Machine-learning estimates for real and hypothetical materials (not first-principles results)

ML-hybrid DFT (HSE06) run on NbO16Zr7(001) surface (#12), from the bulk band edges finished: IP = 4.89 eV
ML-r2SCAN+U run on KO3Pu(112) surface (#221), from the bulk band edges finished: IP = 5.32 eV